Estimates from a network trained on simulations for real and hypothetical materials (not calculations):

* AgGdGe in P6<sub>3</sub>mc: ML-r2SCAN interband ε2 (3 eV) 12.6
* MnDyC in Pnma: ML-r2SCAN interband ε2 (3 eV) 11.0
* CaCu6Si6 in P6/mmm: ML-r2SCAN interband ε2 (3 eV) 16.2
* LaAg<sub>2</sub>Pd<sub>8</sub> in C2/m: ML-r2SCAN interband ε2 (3 eV) 12.2
* CaLa2Y7Se17 in Immm: ML-r²SCAN+rVV10 interband ε2 (3 eV) 3.58
* Ag<sub>4</sub>In<sub>9</sub>Al<sub>9</sub>Sc<sub>3</sub>Y<sub>3</sub> in P3m1: ML-r2SCAN interband ε2 (3 eV) 18.3
* sodium thallide in Pm-3m: ML-r2SCAN interband ε2 (3 eV) 2.56
* Cu4Bi3IrO8 in P21/c: ML-r²SCAN+rVV10 interband ε2 (3 eV) 4.72
* Cu<sub>2</sub>NiBa<sub>3</sub> in Cmmm: ML-r2SCAN interband ε2 (3 eV) 8.1
* Ir<sub>2</sub>RhV in Cmcm: ML-r2SCAN interband ε2 (3 eV) 33.4
* Ga<sub>2</sub>PtCdCa in Imm2: ML-r2SCAN interband ε2 (3 eV) 8.6
* GaInY in P6<sub>3</sub>mc: ML-r2SCAN interband ε2 (3 eV) 18.5
* AlNi<sub>2</sub>Sc in P6<sub>3</sub>/mmc: ML-r2SCAN interband ε2 (3 eV) 11.0
* RhRu<sub>6</sub>Bi<sub>12</sub>In<sub>2</sub>Y<sub>9</sub> in Pm: ML-r2SCAN interband ε2 (3 eV) 15.1
* Pt5SnBi in Cm: ML-r2SCAN interband ε2 (3 eV) 14.3
* Al6Cu4NiAg3PdAu3 in P4/mmm: ML-r2SCAN interband ε2 (3 eV) 10.2